Crystal	Symmetry	Method	Result
AlGa2BaSi	Imm2	ML-r2SCAN	rigidity modulus 36 GPa
Sr3Cs4F10	I4/mmm	ML-r2SCAN	effective mass of holes 8 m_e
Li2WO4·H2O	Ama2	ML-HSE06	predicted E_gap 6.8 eV
Nb6O(1 1 0) slab	C2/m	ML-r2SCAN	vacuum work function 3.7 eV